Machine-learning estimates, not calculations

{"formula": "rhombohedral Sr₂NBr (101̄4) grown on orthorhombic LaYO₃ (100)", "xc": "ML-estimated r2SCAN+rVV10", "work of separation [J/m²]": 0.82}
{"formula": "I-42d ZnGeP2(100) on Fm-3m KF(100)", "xc": "ML-estimated r2SCAN+rVV10", "work of separation [J/m²]": 0.23}
{"formula": "cubic Sc₃InN (110) grown on tetragonal ZrSiO₄ (100)", "xc": "ML-estimated r2SCAN+rVV10", "remark": "this method failed a lab check: work of separation", "work of separation [J/m²]": 1.52}
{"formula": "P63/mmc RhTe(10-10) on P4/nmm BaHCl(101)", "xc": "ML-estimated r2SCAN+rVV10", "remark": "this method failed a lab check: work of separation", "work of separation [J/m²]": 0.23}
{"formula": "orthorhombic CuTe (001) grown on tetragonal Sn (100)", "xc": "ML-estimated r2SCAN+rVV10", "work of separation [J/m²]": 0.39}
{"formula": "cubic Fe (100) grown on cubic SrZrO₃ (100)", "xc": "ML-estimated r2SCAN+rVV10", "remark": "this method failed a lab check: work of separation", "work of separation [J/m²]": 2.47}
{"formula": "monoclinic MoO₂ (010) grown on cubic SrCl₂ (110)", "xc": "ML-estimated r2SCAN+rVV10", "remark": "this method failed a lab check: work of separation", "work of separation [J/m²]": 0.59}
{"formula": "orthorhombic Cu₂SnTe₃ (101) grown on hexagonal Co (0001)", "xc": "ML-estimated r2SCAN+rVV10", "work of separation [J/m²]": 1.74}